Surrogate-model predictions

Crystal	Space group	System	Method	Result
ferroelectric orthorhombic HfO2	-	O at a Hf site beside La substituting for Hf	estimated HSE06	binding energy of the -2 complex 0.76 eV
beta-Ga2O3	C2/m	Sc on Ga's site next to interstitial Na	ML-HSE06	complex binding energy with E_F at mid-gap 0.07 eV